ML estimates (not simulated directly).

crystal; symmetry; functional; estimated minimum direct energy gap [eV]
trigonal TlHgSbBr6; P312, no. 149; ML-r2SCAN+rVV10; 2.26